Neural-network predictions for materials that may not exist

ML-DFT-r2SCAN gives non-crystalline B17C5Fe78 (remark: a learned potential made the glass) a ΔEf of 0.08 eV per atom.